Machine-learning estimates, not calculations

Task: estimate the ML-predicted r2SCAN+rVV10 result for Ir3Si(001) (I4/mcm) deposited on Rb2TeCl6(100) (Fm-3m) (remark: this method failed a lab check: work of separation).
Answer: interfacial work of separation 0.44 J/m^2

Task: estimate the ML-predicted r2SCAN+rVV10 result for TaRu(110) (P4/mmm) deposited on Pd4Se(001) (P-421c).
Answer: interfacial work of separation 4.73 J/m^2

Task: estimate the ML-predicted r2SCAN+rVV10 result for Pm-3m Sc3InN(100) on Pnnm CaCl2(100) (remark: this method failed a lab check: work of separation).
Answer: interfacial work of separation 0.49 J/m^2

Task: estimate the ML-predicted r2SCAN+rVV10 result for Na(111) (Im-3m) deposited on ZrH2(101) (I4/mmm).
Answer: interfacial work of separation 0.72 J/m^2

Q: What does ML-predicted r2SCAN+rVV10 give for HfSe2(0001) (P-3m1) deposited on InVO4(010) (Cmcm)?
A: The interfacial work of separation is 0.24 J/m^2.

Q: What does ML-predicted r2SCAN+rVV10 give for CrB4(001) (Pnnm) deposited on MnPt(101) (P4/mmm)?
A: The interfacial work of separation is 3.83 J/m^2.

Task: estimate the ML-predicted r2SCAN+rVV10 result for CaMg2N2(10-11) (P-3m1) deposited on ScVO4(101) (I41/amd).
Answer: interfacial work of separation 1.29 J/m^2

Q: What does ML-predicted r2SCAN+rVV10 give for Ag(111) (Fm-3m) deposited on HfW2(111) (Fd-3m)?
A: The interfacial work of separation is 3.16 J/m^2.

Task: estimate the ML-predicted r2SCAN+rVV10 result for I4/mmm WSi2(001) on Pnna GeAsSe(001) (remark: this method failed a lab check: work of separation).
Answer: interfacial work of separation 0.72 J/m^2

Task: estimate the ML-predicted r2SCAN+rVV10 result for W(110) (Im-3m) deposited on CdS(10-10) (P63mc) (remark: this method failed a lab check: work of separation).
Answer: interfacial work of separation 1.97 J/m^2

Task: estimate the ML-predicted r2SCAN+rVV10 result for ZrSi2(010) (Cmcm) deposited on SrZn2P2(10-11) (P-3m1) (remark: this method failed a lab check: work of separation).
Answer: interfacial work of separation 1.46 J/m^2

Task: estimate the ML-predicted r2SCAN+rVV10 result for Ni3Si(111) (Pm-3m) deposited on ZrB2(0001) (P6/mmm).
Answer: interfacial work of separation 4.97 J/m^2

Task: estimate the ML-predicted r2SCAN+rVV10 result for R-3m MgB9N(0001) on R-3m B6O(0001).
Answer: interfacial work of separation 4.71 J/m^2

Task: estimate the ML-predicted r2SCAN+rVV10 result for NdAlO3(10-14) (R-3c) deposited on LaTaO4(100) (P21/c).
Answer: interfacial work of separation 1.63 J/m^2

Q: What does ML-predicted r2SCAN+rVV10 give for MnAs(10-11) (P63/mmc) deposited on Pb(100) (Fm-3m)?
A: The interfacial work of separation is 1.2 J/m^2.

Q: What does ML-predicted r2SCAN+rVV10 give for Fm-3m Ca(100) on P-6m2 ZrTe(10-10)?
A: The interfacial work of separation is 1.46 J/m^2.